A fitted model's guesses for possibly hypothetical materials (not simulated directly)

* Fe₁₂NiGe₃ (Pm3̄m): ML-r²SCAN (remark: without LO-TO splitting) highest phonon wavenumber at q = 0 (without LO–TO splitting) 301 cm^-1
* CaSbAl (Pnma): ML-r²SCAN (remark: without LO-TO splitting) highest phonon wavenumber at q = 0 (without LO–TO splitting) 313 cm^-1
* MnTe₂ (P4bm): ML-r²SCAN (remark: without LO-TO splitting) highest phonon wavenumber at q = 0 (without LO–TO splitting) 211 cm^-1
* Rb₃CuF₅ (Pa3̄): ML-r²SCAN (remark: without LO-TO splitting) highest phonon wavenumber at q = 0 (without LO–TO splitting) 464 cm^-1
* Rb₂Si₂O₅ (P2₁/c): ML-r²SCAN (remark: without LO-TO splitting) highest phonon wavenumber at q = 0 (without LO–TO splitting) 1134 cm^-1
* TiFeSi (Amm2): ML-r²SCAN (remark: without LO-TO splitting) highest phonon wavenumber at q = 0 (without LO–TO splitting) 442 cm^-1
* Ga₃Ni₁₅BiSb₂ (P4/mmm): ML-r²SCAN+rVV10 (remark: without LO-TO splitting) highest phonon wavenumber at q = 0 (without LO–TO splitting) 305 cm^-1
* C8H12F6N3P (R3m): ML-r²SCAN+rVV10 (remark: without LO-TO splitting) highest phonon wavenumber at q = 0 (without LO–TO splitting) 3302 cm^-1
* Rh₂CrSnO₆ (R3): ML-r²SCAN+U (remark: without LO-TO splitting) highest phonon wavenumber at q = 0 (without LO–TO splitting) 651 cm^-1
* Na₂BeGe₂Se₆ (I4/mcm): ML-r²SCAN+rVV10 (remark: without LO-TO splitting) highest phonon wavenumber at q = 0 (without LO–TO splitting) 472 cm^-1
* Sm₂Mn₃W₂O₁₀ (P2₁/m): ML-r²SCAN+U (remark: without LO-TO splitting) highest phonon wavenumber at q = 0 (without LO–TO splitting) 747 cm^-1
* Cs₂BaHfF₈ (I4̄): ML-r²SCAN (remark: without LO-TO splitting) highest phonon wavenumber at q = 0 (without LO–TO splitting) 501 cm^-1